Estimates, from a fitted model

# ML-estimated energy gap [electron volts]; ML-estimated formation enthalpy [eV/atom]; ML-estimated thermal conductivity [W/(cm K)]; ML-estimated volume per atom V₀ [Å³]; ML-estimated bulk modulus [GPa]
Cu0.5GePb1.55Ca0.2S4: 1.62 -0.58 0.0055 23.5 40
SrCu$_{2}$Se$_{4}$As (P3$_{2}$21, No. 154): 1.61 -0.71 0.0082 24.0 42
LaGaSSeO: 2.36 -2.19 0.0177 20.6 68
KSbS$_{2}$O$_{7.2}$F$_{0.8}$: 4.75 -1.73 0.0122 15.19 21
Cd$_{3}$Te$_{2}$Cl$_{2}$: 2.57 -0.82 0.0064 28.8 30
MgTa$_{2}$P$_{2}$O$_{11}$: 4.34 -2.88 0.0330 13.05 110
Nd$_{8}$Sb$_{2}$S$_{15}$: 2.08 -1.94 0.0084 23.4 66
C2/m Na2OsO3: 0.11 -1.53 0.0429 11.37 90
In$_{2}$TeSe$_{2}$ (I4$_{1}$md, No. 109): 1.62 -0.57 0.0122 33.4 20
P4(SeS)3: 2.55 -0.19 0.0213 24.5 15
Li$_{3}$Ca$_{4}$MnGe$_{3}$N$_{9}$: 2.25 -0.79 0.0362 12.52 110
Ho$_{0.36}$Lu$_{0.64}$VO$_{4}$: 3.66 -3.15 0.064 13.05 140
CsTe$_{0.91}$Ge$_{0.09}$Br$_{3}$: 1.81 -1.13 0.00302 37.9 12
Cs$_{2}$Sn$_{0.93}$In$_{0.13}$I$_{5.87}$ (Fm-3m, No. 225): 1.18 -1.07 0.00391 44.4 11
In$_{0.04}$TeGe$_{0.96}$: 0.70 -0.20 0.0164 27.5 36
KNa$_{2}$BiS$_{3}$: 2.06 -1.02 0.0079 25.9 22